# Output of a DFT surrogate for real and hypothetical materials (not first-principles results)

amorphous Y21Si10.3Zr5.5O63.2 was studied in ML-r²SCAN with HSE06's shift (remark: a learned potential made the glass; this method failed a lab check), where its predicted band gap energy by the Tauc method equals 5.64 eV.
Within ML-r²SCAN with HSE06's shift, amorphous zirconium-tellurium-selenium (11 at.% Zr, 26 at.% Te and 63 at.% Se) (remark: a learned potential made the glass; this method failed a lab check) is found to have a predicted band gap energy by the Tauc method of 0.98 eV.
Within ML-r²SCAN with HSE06's shift, amorphous Ti23.6Sr5.9Nb3.8Zr1.4O65.3 (remark: a learned potential made the glass; this method failed a lab check) is found to have a predicted band gap energy by the Tauc method of 4.19 eV.
Within ML-r²SCAN with HSE06's shift, amorphous Ba18.6Hf9.1Ti6.3Si5.5O60.5 (remark: a learned potential made the glass; this method failed a lab check) is found to have a predicted band gap energy by the Tauc method of 4.85 eV.
amorphous Si65Lu20Y9Al6 oxynitride with 32% N was studied in ML-r²SCAN with HSE06's shift (remark: a learned potential made the glass; this method failed a lab check), where its predicted band gap energy by the Tauc method equals 4.95 eV.
amorphous Hf29.8Sr6.5O58.5N5.1 was studied in ML-r²SCAN with HSE06's shift (remark: a learned potential made the glass; this method failed a lab check), where its predicted band gap energy by the Tauc method equals 4.49 eV.
amorphous Al47Si33B20 oxynitride with 69% N was studied in ML-r²SCAN with HSE06's shift (remark: a learned potential made the glass; this method failed a lab check), where its predicted band gap energy by the Tauc method equals 4.64 eV.
Within ML-r²SCAN with HSE06's shift, amorphous tin-germanium-selenium (30 at.% Sn, 31 at.% Ge and 39 at.% Se) (remark: a learned potential made the glass; this method failed a lab check) is found to have a predicted band gap energy by the Tauc method of 0.45 eV.
Within ML-r²SCAN with HSE06's shift, amorphous Al27.9B9Si6O36.5N20.6 (remark: a learned potential made the glass; this method failed a lab check) is found to have a predicted band gap energy by the Tauc method of 5.09 eV.
Within ML-r²SCAN with HSE06's shift, amorphous Hf50Zn35Ti15 oxide (remark: a learned potential made the glass; this method failed a lab check) is found to have a predicted band gap energy by the Tauc method of 4.30 eV.
Within ML-r²SCAN with HSE06's shift, amorphous Si25.9La11.6O48.7N13.7 (remark: a learned potential made the glass; this method failed a lab check) is found to have a predicted band gap energy by the Tauc method of 5.11 eV.
amorphous P72B28 oxide was studied in ML-r²SCAN with HSE06's shift (remark: a learned potential made the glass; this method failed a lab check), where its predicted band gap energy by the Tauc method equals 7.51 eV.
amorphous Al23.9Hf7.8Si5.6O62.7 was studied in ML-r²SCAN with HSE06's shift (remark: a learned potential made the glass; this method failed a lab check), where its predicted band gap energy by the Tauc method equals 6.01 eV.
amorphous Ta54Ge39Al7 oxide was studied in ML-r²SCAN with HSE06's shift (remark: a learned potential made the glass; this method failed a lab check), where its predicted band gap energy by the Tauc method equals 4.96 eV.
amorphous germanium-antimony-tellurium-sulfur (7 at.% Ge, 30 at.% Sb, 45 at.% Te and 18 at.% S) was studied in ML-r²SCAN with HSE06's shift (remark: a learned potential made the glass; this method failed a lab check), where its predicted band gap energy by the Tauc method equals 0.82 eV.
amorphous In25.2Ge8.4W2.9O63.4 was studied in ML-r²SCAN with HSE06's shift (remark: a learned potential made the glass; this method failed a lab check), where its predicted band gap energy by the Tauc method equals 2.97 eV.
Within ML-r²SCAN with HSE06's shift, amorphous Si55Zr33P12 oxynitride with 54% N (remark: a learned potential made the glass; this method failed a lab check) is found to have a predicted band gap energy by the Tauc method of 3.64 eV.
amorphous Ti37.5O37.5N25 was studied in ML-r²SCAN with HSE06's shift (remark: a learned potential made the glass; this method failed a lab check), where its predicted band gap energy by the Tauc method equals 2.96 eV.
Within ML-r²SCAN with HSE06's shift, amorphous lanthanum-antimony-selenium-sulfur (18 at.% La, 21 at.% Sb, 14 at.% Se and 47 at.% S) (remark: a learned potential made the glass; this method failed a lab check) is found to have a predicted band gap energy by the Tauc method of 1.95 eV.
amorphous Ti41As25Sb6Se28 was studied in ML-r²SCAN with HSE06's shift (remark: a learned potential made the glass; this method failed a lab check), where its predicted band gap energy by the Tauc method equals 1.91 eV.
amorphous Al20.2Lu12.4Hf6.2O61.2 was studied in ML-r²SCAN with HSE06's shift (remark: a learned potential made the glass; this method failed a lab check), where its predicted band gap energy by the Tauc method equals 5.70 eV.
Within ML-r²SCAN with HSE06's shift, amorphous zinc-gallium-germanium (51 at.% Zn, 19 at.% Ga and 30 at.% Ge) (remark: a learned potential made the glass; this method failed a lab check) is found to have a predicted band gap energy by the Tauc method of 1.12 eV.
Within ML-r²SCAN with HSE06's shift, amorphous germanium-antimony-tellurium-selenium (17 at.% Ge, 3 at.% Sb, 52 at.% Te and 28 at.% Se) (remark: a learned potential made the glass; this method failed a lab check) is found to have a predicted band gap energy by the Tauc method of 0.85 eV.
amorphous Si24.2W6.8O68.9 was studied in ML-r²SCAN with HSE06's shift (remark: a learned potential made the glass; this method failed a lab check), where its predicted band gap energy by the Tauc method equals 4.68 eV.